Estimates from a network trained on simulations for possibly hypothetical materials (not calculations)

When orthorhombic Au1 Ce1 K1 Se3 (Cmcm) is calculated with ML-r2SCAN+rVV10, without spin-orbit coupling, averaged at 300 K, over all directions, the ⟨mh*⟩ is 1.44 m₀.
When crystalline Ru3Zr deposited on amorphous HfO2, with 7 interfacial O atoms per nm² is calculated with ML-r²SCAN (remark: a learned potential made the glass; this method failed a lab check), the metal gate effective work function is 4.56 eV.